Estimates, from a fitted model

# ML-estimated band gap [eV]; ML-estimated formation enthalpy [eV/atom]; ML-estimated thermal conductivity λ [W/(m K)]
Ag2Al2Cl8Er2S3, 3.7 -1.76 0.62
Li<sub>2</sub>HgS<sub>2</sub>, 2.6 -0.99 1.77
Sr<sub>3</sub>Ta<sub>2</sub>Se<sub>9</sub>, 1.4 -1.39 0.69
K<sub>3</sub>Gd(VO<sub>4</sub>)<sub>2</sub>, 3.6 -2.72 2.04
RbSmSnSe4, 1.9 -1.32 0.79
Al<sub>0.92</sub>Fe<sub>0.08</sub>F<sub>3</sub> (space group Cmcm, #63), 5.7 -3.78 6.8
Bi<sub>2</sub>Te<sub>1.1</sub>Se<sub>1.9</sub>, 0.24 -0.24 1.02
Cs<sub>4</sub>La<sub>4</sub>CuGe<sub>2</sub>I<sub>10</sub>, 1.4 -1.51 0.344